Formula  Symmetry  Method  Formation energy with SOC [eV atom⁻¹]
ThPt<sub>2</sub>Zn<sub>4</sub>  I4/mmm  ML-r2SCAN meta-GGA  -0.61
As<sub>4</sub>(N<sub>2</sub>Po<sub>6</sub>)<sub>3</sub>  P2<sub>1</sub>/c  ML-r2SCAN+rVV10  0.14
MgZr<sub>2</sub>Nb<sub>4</sub>Ga<sub>2</sub>Fe<sub>3</sub>I<sub>2</sub>  P-4m2  ML-r2SCAN meta-GGA  -0.33
FrZnRuMn<sub>6</sub>O<sub>18</sub>  C2/c  ML-r2SCAN+U  -1.60
Sc3CMn  Cmmm  ML-r2SCAN meta-GGA  -0.28
ordered BaTe<sub>0.5</sub>S<sub>0.5</sub>  R3m  ML-r2SCAN+rVV10  -2.18
BaFe<sub>2</sub>SnI<sub>10</sub>  C2/m  ML-r2SCAN+U+rVV10  -0.67
Hg<sub>2</sub>RhPt<sub>3</sub>Si<sub>4</sub>  P-4m2  ML-r2SCAN meta-GGA  -0.45
Cu<sub>2</sub>MgS<sub>3</sub>  P2<sub>1</sub>/m  ML-r2SCAN+rVV10  -0.66
HfAl<sub>14</sub>W  Cmmm  ML-r2SCAN meta-GGA  -0.04
Pb<sub>3</sub>Mg<sub>3</sub>(WO<sub>6</sub>)(PO<sub>4</sub>)<sub>2</sub>  P321  ML-r2SCAN meta-GGA  -2.34
Pa<sub>2</sub>IrAu<sub>2</sub>  Cmmm  ML-r2SCAN meta-GGA  -0.69